Estimated by a model fitted to DFT

compound  theory  interface separation energy [J/m^2]
Pm-3m HoHg(110) on Fm-3m Co2MnSi(211)  estimated r2SCAN+rVV10  2.8
Cm ScAl3N4(010) [wurtzite (11-20)] on P63/mmc K3P(10-10)  estimated r2SCAN+rVV10  0.7
Cr$_{3}$C(011) deposited on LuIr$_{2}$(100)  estimated r2SCAN+rVV10  4.6
LaOS(110) deposited on YSF(0001)  estimated r2SCAN+rVV10  0.9
P4/nmm CuMnAs(001) on Fm-3m LaS(100)  estimated r2SCAN+rVV10  1.7
monoclinic MoO$_{2}$(010) deposited on CoSi$_{2}$(111)  estimated r2SCAN+rVV10  1.7
CuAu$_{3}$(111) deposited on Co$_{2}$MnGe(100)  estimated r2SCAN+rVV10  3.2
Ti$_{2}$AlC(0001) deposited on SrPd$_{5}$(10$\bar{1}$0)  estimated r2SCAN+rVV10  5